crystal, space group, theory, result
Tl2PoS3, P-3m1, ML-r2SCAN+rVV10, cohesive energy per atom 3.00 eV per atom
CaYPt2As2, P-3m1, ML-r2SCAN meta-GGA, "ε″ (interband, 5 eV) 7.56"
AgCu3Zn4, R-3m, ML-r2SCAN meta-GGA, bulk resistivity times mean free path along the axis where the product is largest 8.8 ×10⁻¹⁶ Ω m²
P14H20Se6, P-1, ML-r2SCAN + SOC, energy separation of the spin-split conduction bands 0.0 meV